Formula  Method  Unrelaxed work of separation W_sep [J m-2]
1T-TaSe2–PtS2 monolayer interface  ML-r2SCAN+rVV10  0.29
TiSe2–MoSSe monolayer (S side down) interface  ML-r2SCAN+rVV10  0.28
Sb (0001)–ZrS2 monolayer interface  ML-r2SCAN+rVV10  0.28
WSi2 (110)–ZrNCl monolayer interface  ML-r2SCAN+rVV10  0.38